Estimates, from a fitted model

For each compound: ML-estimated coefficient of thermal conductivity [W m⁻¹ K⁻¹]; ML-estimated ΔH_f [eV/atom]; ML-estimated highest phonon frequency [wavenumbers]; ML-estimated bulk modulus [GPa]
RbAg₆SbS₅ is 0.19 -0.34 331 34.3
Li₂SnMoO₆ is 3.2 -2.11 846 103
CuRbSCl2 is 0.64 -1.10 409 20.2
Zn2FeBiS2O11 is 2.4 -1.63 1163 81
HfNi₀.₅Rh₀.₅Ga is 10 -0.77 258 166
Mn₅AsO₈ is 3.4 -1.97 750 131
Zn₀.₈₇Be₀.₁₃Se is 4.8 -0.88 451 69
Li₃YTiMo₂O₁₁ is 1.9 -2.66 916 86
EuCuAl is 16 -0.36 263 54
ordered Al₀.₂In₀.₈Sb is 4.9 -0.18 307 48.6
K₃BAs₂ is 1.6 -0.44 1010 16.5
Al₀.₂₄In₀.₇₆As is 7.1 -0.36 349 62
Cu₀.₉₅Zn₀.₀₅CrO₂ is 4.5 -1.74 714 156
InAgMoWO₆ is 2.7 -1.73 814 133
lithium gadolinium tetrafluoride (LiGdF₄) is 4.3 -4.03 464 78
P2₁ CuBr₂O₆ is 2.1 -0.18 924 22.6
Cd₀.₆₁Mn₀.₃₉Te is 1.5 -0.50 180 36.9
Be₀.₂SeZn₀.₈ is 5.0 -0.88 483 71
Hg2Ru is 20 0.14 203 96
Eu₃Al₆ZnS₁₃ is 1.6 -1.70 497 45.9
K₃Mg₉As₇ is 3.3 -0.79 299 35.4
FeGeMo₆Se₅S₉ is 6.6 -0.78 465 66
Co2Ru is 56 0.06 252 229
P63mc Al0.97Ga0.03N is 64 -1.62 772 208
KInCd₄P₄ is 2.2 -0.33 291 49.2
P-1 GaGe₂HS₆ is 1.8 -0.57 1148 22.4
Zn₂NiS₃ is 3.4 -0.77 366 73
Ca0.5Nd1.5FeO4 is 3.0 -3.02 670 154
Cs₂NiH₈S₂O₁₂ is 1.2 -1.44 3048 22.2
In₂STe₂ is 0.8 -0.52 328 26.5
Tl₄PbS₃ is 0.59 -0.38 224 24.1
Ba₅Al₂Sb₆ is 0.9 -1.00 260 33.4